Rough figures, taken from calculations and perturbed at random

Formula & Symmetry & Case & Method & Remark & Result \\
\hline
beta-Ga$_{2}$O$_{3}$ & C2/m & Ge-on-Ga substitution adjacent to an O self-interstitial (Ge$_{\mathrm{Ga}}$–O$_{\mathrm{i}}$) & approximate HSE06 & - & binding energy (positive if they attract) (between neutral defects) 1.17 eV \\
hexagonal La$_{2}$O$_{3}$ & P$\bar{3}$m1 & N-on-O substitution adjacent to a Sr-on-La substitution (N$_{\mathrm{O}}$–Sr$_{\mathrm{La}}$) & approximate HSE06 & the host may rearrange around N_O–Sr_La(+4); N_O–Sr_La(+4) may not be converged & transition level above valence band (+4/+3) 1.92 eV \\
c-In$_{2}$O$_{3}$ & - & Mg-on-In substitution adjacent to a N-on-O substitution (Mg$_{\mathrm{In}}$–N$_{\mathrm{O}}$) & approximate HSE06 & - & binding energy (positive if they attract) (Fermi level at mid-gap) 2.7 eV \\
Ga1 N1 & - & In-on-Ga substitution adjacent to a Zn-on-Ga substitution (In$_{\mathrm{Ga}}$–Zn$_{\mathrm{Ga}}$) & approximate HSE06 & - & binding energy (positive if they attract) (between neutral defects) 0.18 eV \\
monoclinic Hf1 O4 Zr1 & Pc & Ga-on-Hf substitution adjacent to a W-on-Hf substitution (Ga$_{\mathrm{Hf}}$–W$_{\mathrm{Hf}}$), ordered mixed crystal & approximate HSE06 & a level of Ga_Hf–W_Hf may be missing & binding energy (positive if they attract) (Ga_Hf(-1) + W_Hf(+2) → Ga_Hf–W_Hf(+1)) 0.7 eV \\
O1 Zn1 & - & V$_{\mathrm{Zn}}$-mediated Sn$_{\mathrm{Zn}}$ diffusion, q = 0 & approximate r2SCAN & - & migration barrier (within the (0 0 1) plane) 1.34 eV \\
4H-SiC & - & F-on-C substitution adjacent to a Ti-on-Si substitution (F$_{\mathrm{C}}$–Ti$_{\mathrm{Si}}$) & approximate HSE06 & - & transition level above valence band (+3/+1) 0.72 eV \\
2H-MoS$_{2}$ & - & Mo-site vacancy (V$_{\mathrm{Mo}}$) & approximate HSE06 & - & transition level above valence band (0/-1) 0.13 eV \\